Calculated results with some random noise added

| Crystal | Symmetry | System | Method | Remark | Result |
|---|---|---|---|---|---|
| Y2O3 | Ia-3 | Ge_Y-V_Y pair in charge state -2, bixbyite | approximate r2SCAN | - | activation energy for migration (in all three dimensions) 2.13 eV |
| zinc-blende BAs | - | interstitial He atoms carrying total charge 0 | approximate r2SCAN | - | activation energy for migration (in all three dimensions) 0.96 eV |
| BN | F-43m | C_i in the 0 charge state, zinc-blende | approximate r2SCAN | - | migration barrier (in all three dimensions) 1.66 eV |
| TiSi2 | Fddd | vacancy-mediated Pd_Ti (V_Ti partner), C54 | approximate r2SCAN | - | activation energy for migration (in all three dimensions) 4.52 eV |
| YOF | R-3m | Mg(i), q = +2, rhombohedral | approximate r2SCAN | The lowest form's or the saddle's largest moves, in the smaller cell and then in HSE06, add up to over 0.8 Å, so HSE06's value is less sure | migration barrier (in all three dimensions) 2.98 eV |
| hexagonal La2O3 | - | diffusing N interstitials with charge -3 | approximate r2SCAN | - | long-range migration barrier (within the (0 0 1) plane) 1.38 eV |
| SiGe, ordered as zinc blende (the real alloy is random) | - | S(i) in charge state 0 | approximate HSE06 | The program warned of excitonic_instability at the lowest form or on the highest hop, so an electronic state may not be the lowest; At the highest saddle the closed shell isn't the lowest electronic state | long-range migration barrier (in all three dimensions) 2.28 eV |
| 3C-silicon carbide | - | vanadium interstitial migration, neutral charge state, unpaired electrons: 5 | approximate r²SCAN | In r2SCAN, at the highest saddle, a mostly filled level lies 0.13 eV above the host's conduction edge, so with that method's gap the defect may not hold this charge there; If the spin changes on the way, to 3 unpaired electrons, the barrier in r2SCAN could be as low as 2.88 eV; If the spin changes on the way, to 3 unpaired electrons, the barrier in HSE06 could be as low as 2.90 eV; If the spin changes on the way, to 1 unpaired electrons, the barrier in r2SCAN in the smaller cell could be as low as 3.09 eV | migration barrier in all three dimensions 3.72 eV |
| InGaAs2 | P-4m2 | Ni atom at an interstitial site in the 0 charge state, ordered zinc-blende | approximate r2SCAN | - | activation energy for migration (in all three dimensions) 0.48 eV |
| BeO | P63mc | migration of interstitial P, wurtzite, charge -1 | approximate HSE06 | - | migration barrier (in all three dimensions) 0.93 eV |
| ZrSiO4 | - | interstitially diffusing F in charge state -1, zircon-type | approximate r2SCAN | - | activation energy for migration (along [0 0 1]) 0.07 eV |
| Ru | P63/mmc | vacancy-assisted Zr on Ru sites (with V_Ru), hcp | approximate r2SCAN | - | migration barrier (in all three dimensions) 2.54 eV |
| NiSi2 | Fm-3m | vacancy-assisted Ag on Ni sites (with V_Ni), fluorite-type | approximate r2SCAN | In r2SCAN the search met a form with two or more host atoms on other elements' sites, 3.2 eV under the path's top | diffusion barrier (in all three dimensions) 3.48 eV |
| Au | Fm-3m | vacancy-mediated Ti_Au (V_Au partner), fcc | approximate r2SCAN | - | hopping barrier for long-range diffusion (in all three dimensions) 1.21 eV |
| C | Fd-3m | S migration by the vacancy mechanism, diamond-cubic, on C's site, paired with a vacancy of C, charge 0 | approximate HSE06 | The program warned of excitonic_instability at the lowest form or on the highest hop, so an electronic state may not be the lowest | energy barrier for diffusion (excluding formation) (in all three dimensions) 8.43 eV |
| zinc-blende GaAs | - | interstitial Mn carrying total charge +1, unpaired electrons: 4 | approximate r2SCAN | - | long-range migration barrier (in all three dimensions) 0.21 eV |